* CaY2HfSe6 in Cmcm, As on Se's site: ML-r²SCAN with HSE06 band edges (remark: further charges may be stable) (0/1-) acceptor level above the valence band 0.52 eV
* SrCN2 in No. 166, Pd dopant on a N site (Pd_N): ML-DD-RSH-CAM (remark: further charges may be stable) (0/1-) acceptor level above the valence band 3.96 eV
* NbAg9Sb2O12 in No. 2, Cl dopant on an O site (Cl_O): ML-HSE06 (remark: further charges may be stable) (0/1-) acceptor level above the valence band 1.64 eV
* GaSe2 in No. 1, N dopant on a Se site (N_Se): ML-HSE06 (remark: further charges may be stable) (0/1-) acceptor level above the valence band 0.50 eV
* SrCuTeF in No. 129, Te vacancy (V_Te): ML-HSE06 (remark: further charges may be stable) (0/1-) acceptor level above the valence band 1.88 eV
* AuGeO3 in No. 2, F dopant on an O site (F_O): ML-HSE06 (remark: further charges may be stable) (0/1-) acceptor level above the valence band 1.47 eV
* beta-Rb2C2O4, C-on-O antisite (C_O): ML-DD-RSH-CAM (remark: further charges may be stable) (0/1-) acceptor level above the valence band 5.40 eV
* BTe in No. 166, Te vacancy (V_Te): ML-r²SCAN+rVV10 with HSE06 band edges (remark: further charges may be stable) (0/1-) acceptor level above the valence band 0.84 eV
* AgAlTeSe in No. 9, Sb dopant on a Te site (Sb_Te): ML-r²SCAN+rVV10 with HSE06 band edges (remark: further charges may be stable) (0/1-) acceptor level above the valence band 0.84 eV
* BePdW2O8 in No. 84, Al dopant on a Be site (Al_Be): ML-HSE06 (remark: further charges may be stable) (0/1-) acceptor level above the valence band 3.39 eV
* MgCdSn2As4 in I-4, Li on Cd's site: ML-r²SCAN+rVV10 with HSE06 band edges (remark: further charges may be stable) (0/1-) acceptor level above the valence band 0.01 eV
* ZnSb in No. 61, Ge dopant on a Sb site (Ge_Sb): ML-HSE06 (remark: further charges may be stable) (0/1-) acceptor level above the valence band 0.00 eV